Surrogate-model predictions

Within ML-estimated r2SCAN+rVV10, Re(0001)/SrPd2(100) is found to have a work of separation of 2.9 J/m².

Cu6Sn5(100)/ZrTe(10-11) was studied in ML-estimated r2SCAN+rVV10, where its work of separation equals 2.1 J/m².

Ta5N6(10-10)/NiSi3P4(100) was studied in ML-estimated r2SCAN+rVV10 (remark: this method failed a lab check: work of separation), where its work of separation equals 2.6 J/m².

Within ML-estimated r2SCAN+rVV10, Co2B(101)/AlF3(10-14) (remark: this method failed a lab check: work of separation) is found to have a work of separation of 0.9 J/m².

Pm-3m VIr3(100) on P6/mmm TiB2(10-12) was studied in ML-estimated r2SCAN+rVV10, where its work of separation equals 5.5 J/m².

Within ML-estimated r2SCAN+rVV10, MoSi2(110) with a La(111) overlayer (remark: this method has passed no lab check, and failed one on pairs that react) is found to have a work of separation of 2.7 J/m².

Within ML-estimated r2SCAN+rVV10, TiGa3(001)/Y3TaO7(010) (remark: this method failed a lab check: work of separation) is found to have a work of separation of 1.1 J/m².

NdB6(111)/Ag(110) was studied in ML-estimated r2SCAN+rVV10, where its work of separation equals 1.4 J/m².